Estimates for ideal, clean interfaces

Q: What does estimated r2SCAN+rVV10 give for a β-Ta2N(0001)/fluorite-type PtIn2(111) junction?
A: The work of separation is 2.99 J m-2.

Q: What does estimated r2SCAN+rVV10 give for Cu(111) in contact with zircon-structured YVO4(100) (remark: this method failed a lab check: a work of adhesion's change between two substrates)?
A: The work of separation is 0.74 J m-2.

Q: What does estimated r2SCAN+rVV10 give for an orthorhombic BaAg2(011)/hexagonal VB2(10-12) junction?
A: The work of separation is 2.01 J m-2.

Task: estimate the estimated r2SCAN+rVV10 result for a cubic CoAl(110)/rhombohedral Sr2NBr(10-14) junction (remark: this method failed a lab check: work of separation).
Answer: work of separation 1.15 J m-2

Q: What does estimated r2SCAN+rVV10 give for Al(111) in contact with ζ-Fe2N-structured Mo2C(111) (remark: this method has passed no lab check, and failed one on pairs that react)?
A: The work of separation is 3.28 J m-2.

Task: estimate the estimated r2SCAN+rVV10 result for a hexagonal PdTe(10-10)/hexagonal PtSb(10-10) junction.
Answer: work of separation 1.48 J m-2

Task: estimate the estimated r2SCAN+rVV10 result for Im-3m K(110) on I-42d CuBS2(101) (remark: this method failed a lab check: work of separation).
Answer: work of separation 0.93 J m-2

Task: estimate the estimated r2SCAN+rVV10 result for a tetragonal Nb5Se4(100)/monoclinic Ta2O5(111) junction (remark: this method failed a lab check: work of separation).
Answer: work of separation 0.44 J m-2

Task: estimate the estimated r2SCAN+rVV10 result for a tetragonal Ta2B(001)/trigonal BaMg2Sb2(0001) junction (remark: this method failed a lab check: work of separation).
Answer: work of separation 1.74 J m-2

Q: What does estimated r2SCAN+rVV10 give for a hexagonal GaS(0001)/tetragonal Y2Ge2O7(100) junction?
A: The work of separation is 0.3 J m-2.

Q: What does estimated r2SCAN+rVV10 give for a fcc Ac(111)/tetragonal Sr2TiO4(110) junction (remark: this method failed a lab check: work of separation)?
A: The work of separation is 1.29 J m-2.

Q: What does estimated r2SCAN+rVV10 give for a cubic ZrMo2(111)/4H SiC(0001)A junction (remark: this method failed a lab check: work of separation)?
A: The work of separation is 5.4 J m-2.

Task: estimate the estimated r2SCAN+rVV10 result for R-3m CdCN2(01-12) on R-3m CaCN2(01-12).
Answer: work of separation 1.16 J m-2

Task: estimate the estimated r2SCAN+rVV10 result for Pm-3m ScAl3(110) on P4/nmm BaZrN2(001) (remark: this method failed a lab check: work of separation).
Answer: work of separation 0.83 J m-2

Task: estimate the estimated r2SCAN+rVV10 result for Pm-3m LaZn(100) on Pm-3m YAg(100).
Answer: work of separation 2.89 J m-2

Task: estimate the estimated r2SCAN+rVV10 result for a tetragonal MoO2(100)/tetragonal NbP(001) junction.
Answer: work of separation 3.06 J m-2

Q: What does estimated r2SCAN+rVV10 give for a cubic V3Sb(110)/cubic ZrRh3(111) junction?
A: The work of separation is 5.02 J m-2.

Q: What does estimated r2SCAN+rVV10 give for a cubic Pd3Sn(100)/tetragonal NbAs(001) junction?
A: The work of separation is 4.38 J m-2.

Q: What does estimated r2SCAN+rVV10 give for P-3m1 PdTe2(0001) on P-421m AgYTe2(101) (remark: this method failed a lab check: work of separation)?
A: The work of separation is 0.48 J m-2.

Q: What does estimated r2SCAN+rVV10 give for a hexagonal Tc(0001)/ε-Cu15Si4(110) junction?
A: The work of separation is 3.83 J m-2.

Task: estimate the estimated r2SCAN+rVV10 result for a tetragonal Sr3Ti2O7(001)/trigonal SrZn2P2(10-11) junction.
Answer: work of separation 1.04 J m-2

Q: What does estimated r2SCAN+rVV10 give for a B2 YAg(110)/hexagonal ZrB2(11-20) junction?
A: The work of separation is 2.97 J m-2.

Q: What does estimated r2SCAN+rVV10 give for a monoclinic Pt3Si(11-1)/C15 ZrW2(111) junction?
A: The work of separation is 5.69 J m-2.

Task: estimate the estimated r2SCAN+rVV10 result for a tetragonal TaO2(100)/antifluorite Na2O(111) junction (remark: this method failed a lab check: work of separation).
Answer: work of separation 0.43 J m-2